Surrogate-model predictions

[estimated HSE06] wurtzite GaN, gallium divacancy (Va_Ga–Va_Ga): E_bind (energy cost of separating the pair) for neutral pair from neutral constituents = 1.22 eV
[ML-HSE06] 4H-SiC, nickel–arsenic complex (Niᵢ–As_Si) (remark: shallow levels aren't counted): (+1/0) defect level above the top of the valence band = 2.42 eV
[ML-predicted r2SCAN] Si (Fd3̄m, No. 227), diffusion of silicon-site bismuth via silicon vacancies, diamond-cubic, q = -2: migration barrier = 1.82 eV
[surrogate HSE06] fluorite CeO₂, niobium–carbon complex (Nb_Ce–C_O) (remark: shallow levels aren't counted): (+3/+1) defect level above the top of the valence band = 2.36 eV
[surrogate HSE06] h-BN, chromium–indium complex (Crᵢ–In_B): E_bind (energy cost of separating the pair) for n-type limit, EF = Ec = 1.91 eV
[estimated HSE06] monoclinic ZrO2 (P21/c), W on Zr's site next to interstitial vanadium (V, which isn't a vacancy) (remark: shallow levels aren't counted): (-2/-3) defect level below the bottom of the conduction band = 0.01 eV
[estimated HSE06] zinc-blende GaAs (F4̄3m, No. 216), chlorine–zinc complex (Clᵢ–Zn_Ga) (remark: shallow levels aren't counted): (0/-1) defect level above the top of the valence band = 1.08 eV
[surrogate HSE06] β-Si₃N₄ (P6₃/m, No. 176), magnesium–cadmium complex (Mg_Si–Cd_Si): E_bind (energy cost of separating the pair) for (Cd_Si-Mg_Si)× from Cd_Si× + Mg_Si× = 1.14 eV
[estimated HSE06] α-quartz SiO₂ (P3₂21, No. 154), fluorine–sulfur complex (Fᵢ–S_O): E_bind (energy cost of separating the pair) for (S_O-Fᵢ)•• from S_O• + Fᵢ• = 2.76 eV
[surrogate r2SCAN] HfO₂ (P2₁/c, No. 14), diffusion of hafnium-site boron via hafnium vacancies, monoclinic, q = -5: migration barrier = 2.35 eV
[estimated HSE06] α-quartz GeO₂, magnesium–boron complex (Mg_Ge–B_Ge) (remark: shallow levels aren't counted): (0/-1) defect level above the top of the valence band = 2.13 eV
[surrogate HSE06] Al₂O₃ (R3̄c, No. 167), zinc hopping between interstitial positions, corundum, q = 0: migration barrier = 1.45 eV
[estimated HSE06] InGaZnO₄ (P2/m, No. 10), vacancy–yttrium complex (Va_Ga–Y_Zn), chemically ordered alloy: E_bind (energy cost of separating the pair) for (Y_Zn-Va_Ga)′ from Y_Zn• + Va_Ga′′ = 1.21 eV
[estimated r2SCAN] InP (F4̄3m, No. 216), manganese hopping between interstitial positions, zinc-blende, q = +1: migration barrier = 0.66 eV
[estimated HSE06] wurtzite AlN (P63mc), As on Al's site next to Fe on Al's site: E_bind (energy cost of separating the pair) for n-type limit, EF = Ec = -0.25 eV
[ML-estimated HSE06] zinc-blende AlAs (F4̄3m, No. 216), chlorine–beryllium complex (Clᵢ–Beᵢ): E_bind (energy cost of separating the pair) for (Beᵢ-Clᵢ)••• from Beᵢ•• + Clᵢ• = -0.36 eV